Estimated by a model fitted to DFT

Task: estimate the ML-r2SCAN+rVV10 result for I4/mcm Hf2Si(001) on Cmce P(010) (remark: this method failed a lab check: work of separation).
Answer: work of separation 3.2 J/m²

Q: What does ML-r2SCAN+rVV10 give for Pmmn Cu3Sn(100) on P63/mmc Zr(0001)?
A: The work of separation is 3.3 J/m².